Task: estimate the ML-r2SCAN result for monoclinic ZnTeO4 (space group P2/c).
Answer: electron polaron mass 0.372 m_e

Task: estimate the ML-r2SCAN result for rhombohedral Ga2LiNaCs4F12 (space group R-3m).
Answer: electron polaron mass 1.53 m_e

Q: What does ML-r2SCAN+rVV10 and r2SCAN give for rhombohedral MgRb4Cl6 (space group R-3c)?
A: The electron polaron mass is 0.95 m_e.

Task: estimate the ML-r2SCAN result for orthorhombic Ga2Sr2SiO7 (space group Cmc21).
Answer: electron polaron mass 0.66 m_e

Task: estimate the ML-r2SCAN result for ScV2FeSiO9 (space group P1).
Answer: electron polaron mass 7.2 m_e

Task: estimate the ML-r2SCAN result for orthorhombic W2UZrO11 (space group Pmn21).
Answer: electron polaron mass 14.0 m_e

Task: estimate the ML-r2SCAN result for tetragonal AlGaMgS4 (space group I-4).
Answer: electron polaron mass 0.43 m_e

Task: estimate the ML-r2SCAN result for monoclinic Y2O4 (space group C2/m).
Answer: electron polaron mass 3.13 m_e

Q: What does ML-r2SCAN+rVV10 and r2SCAN give for tetragonal Rb3Br2Cl (space group I4/mmm)?
A: The electron polaron mass is 0.86 m_e.

Q: What does ML-r2SCAN give for monoclinic barium dititanate (BaTi2O5) (space group C2)?
A: The electron polaron mass is 2.10 m_e.

Q: What does ML-r2SCAN give for cubic RhSbS (space group P213)?
A: The electron polaron mass is 2.09 m_e.

Q: What does ML-r2SCAN+rVV10 and r2SCAN give for monoclinic Al2CaRa2P4 (space group C2/m)?
A: The electron polaron mass is 0.395 m_e.

Task: estimate the ML-r2SCAN result for triclinic Zr4Ca4O11 (space group P1).
Answer: electron polaron mass 3.09 m_e

Q: What does ML-r2SCAN give for tetragonal InCa2O3F (space group P4/nmm)?
A: The electron polaron mass is 0.76 m_e.

Q: What does ML-r2SCAN give for Ba2PtSnO6 (space group Fm-3m)?
A: The electron polaron mass is 0.49 m_e.

Task: estimate the ML-r2SCAN+rVV10 and r2SCAN result for Ba2OSe (space group Pmn21).
Answer: electron polaron mass 0.81 m_e